Machine-learning estimates, not calculations

- Ba(110) bonded to GeO$_2$(101) (rutile type): ML-r2SCAN+rVV10 (remark: this method failed a lab check: a work of adhesion's change between two substrates) work of separation 2.73 J/m²
- R-3m PtCoO2(01-12) on F-43m GaP(110): ML-r2SCAN+rVV10 (remark: this method failed a lab check: work of separation) work of separation 1.19 J/m²
- Rh(111) [Fm$\bar{3}$m] deposited on Zr$_9$S$_2$(001) [I4$_1$/amd]: ML-r2SCAN+rVV10 work of separation 5.15 J/m²
- I41/a HfGeO4(001) on Fm-3m MgO(100): ML-r2SCAN+rVV10 work of separation 0.53 J/m²
- Cmcm SrSn(010) on R-3m Ca2AsI(10-11): ML-r2SCAN+rVV10 (remark: this method failed a lab check: work of separation) work of separation 0.44 J/m²
- Pt(111) bonded to bismite-type Bi$_2$O$_3$(010): ML-r2SCAN+rVV10 (remark: this method failed a lab check: a work of adhesion's change between two substrates) work of separation 0.97 J/m²
- I4/mcm Mo2B(001) on Pnma Co2Si(100): ML-r2SCAN+rVV10 work of separation 5.39 J/m²
- P4/mmm Ba2Nb5O9(001) on P-42m AgIn5Se8(001): ML-r2SCAN+rVV10 (remark: this method failed a lab check: work of separation) work of separation 1.04 J/m²
- P4/mmm MnPt(110) on Pm-3m TiIr3(110): ML-r2SCAN+rVV10 work of separation 4.61 J/m²
- MnPt(001) [P4/mmm] deposited on NbN(10$\bar{1}$0) [P$\bar{6}$m2]: ML-r2SCAN+rVV10 work of separation 3.63 J/m²
- HoNiSb(110) [F$\bar{4}$3m] deposited on MoO$_3$(100) [Pnma]: ML-r2SCAN+rVV10 work of separation 1.67 J/m²
- PrPt$_2$(111) [Fd$\bar{3}$m] deposited on AuSn$_4$(010) [Ccce]: ML-r2SCAN+rVV10 work of separation 2.5 J/m²
- I41/a SrWO4(101) on I-42d ZnGeAs2(101): ML-r2SCAN+rVV10 work of separation 0.43 J/m²
- Ca$_4$As$_2$O(001) [I4/mmm] deposited on HgCdTe$_2$(100) [P$\bar{4}$m2] [zincblende (110)]: ML-r2SCAN+rVV10 work of separation 0.71 J/m²
- BeSe(110) [F$\bar{4}$3m] deposited on SrF$_2$(110) [Fm$\bar{3}$m]: ML-r2SCAN+rVV10 work of separation 0.28 J/m²
- Fm-3m Pd(100) on P63/mcm Zr5Si3(0001): ML-r2SCAN+rVV10 work of separation 5.09 J/m²